orthorhombic PdCu₆V₂ (#38); ML-r²SCAN; interband ε2 (5 eV): 7.48
ScNi4Rh (F-43m); ML-r²SCAN; interband ε2 (5 eV): 7.74
tetragonal V₄Zn₉In₁₆Au₃ (#140); ML-r²SCAN; interband ε2 (5 eV): 4.71
Y2Sb5 (P21/m); ML-r²SCAN+rVV10; interband ε2 (5 eV): 8.38
MgCoCuSn (F-43m); ML-r²SCAN; interband ε2 (5 eV): 8.36
tetragonal ReTi₅Co₄ (#123); ML-r²SCAN; interband ε2 (5 eV): 10.9
cubic Sc₆Al₂N (#225); ML-r²SCAN; interband ε2 (5 eV): 7.49
YZrMn4Si4 (P4/mmm); ML-r²SCAN; interband ε2 (5 eV): 9.2
monoclinic TaPt₂Pd₂ (#12); ML-r²SCAN; interband ε2 (5 eV): 8.6
cubic TiNiRhIn (#216); ML-r²SCAN; interband ε2 (5 eV): 7.98
tetragonal Sc₂MnZnO (#123); ML-r²SCAN; interband ε2 (5 eV): 6.43
triclinic Sr₈CuZn₂ (#2); ML-r²SCAN; interband ε2 (5 eV): 2.03